compound, space group, functional, remark, result
CrSi on BeTe(110), -, ML-r2SCAN with HSE06 band edges, this method failed a lab check, n-SBH 1.67 eV
Sn4As3/AlGaN2(0001) Schottky junction, -, ML-r2SCAN with HSE06 band edges, this method failed a lab check, n-SBH 1.33 eV
Ga8SnSb7, F-43m, ML-HSE06 with spin-orbit coupling, -, estimated bandgap energy 0.00 eV
K7LaRhTa7O24, R3m, ML-r2SCAN+U and HSE06, -, static relative permittivity 57.9
Cmcm ZrSi2(010) on P-3m1 HfSe2(0001), -, ML-r2SCAN+rVV10 with HSE06 band edges, this method failed a lab check, n-SBH 0.13 eV
Mg6AsP3, Ia-3, ML-r2SCAN+rVV10, -, heat of formation -0.79 eV/atom
Ba2WO5, P4mm, ML-r2SCAN meta-GGA, -, static relative permittivity 16.1
single-layer PdS2 contacted by NiAl(110), -, ML-r2SCAN+rVV10, -, ideal work of separation (unrelaxed) 1.73 J/m2
"interface of β-Al1.25In0.5Ga0.25O3 with β-Al0.75In0.25GaO3, (001) orientation, at the in-plane lattice constant of β-Al0.25Ga1.75O3", -, an ML model of a dielectric-dependent hybrid with spin–orbit coupling, this method failed a lab check, conduction band lineup (β-Al0.75In0.25GaO3 measured from β-Al1.25In0.5Ga0.25O3) 0.02 eV
Sr2La2Sc2O7S, Cmmm, ML-r2SCAN meta-GGA, -, effective mass of a hole (m*_h) 1.70 m_e
Pm-3m YZn(100) on Fd-3m Y2Ti2O7(110), -, ML-r2SCAN+rVV10 with HSE06 band edges, this method failed a lab check, n-SBH 0.44 eV
KLa12BiSn2O24, R3, ML-r2SCAN meta-GGA, -, K_0 108 GPa